crystal & method & remark & electron barrier from the first layer into the second [eV] \\
\hline
Mg$_{0.9375}$Hg$_{0.0625}$S/Al$_{0.9375}$Ga$_{0.0625}$As$_{0.75}$Sb$_{0.25}$ interface, pseudomorphic on GaAs(110) & ML-HSE06 with spin–orbit coupling & this method failed a lab check & 0.01 \\